Calculated results with some random noise added

HfO2 in Pca21, Sr substituting for Hf and Ti on the Hf sublattice side by side by approximate HSE06 (remark: the host may rearrange around Sr_Hf–Ti_Hf(+1); the host may rearrange around Sr_Hf–Ti_Hf(0)) → thermodynamic +1/0 level above the valence band 1.12 eV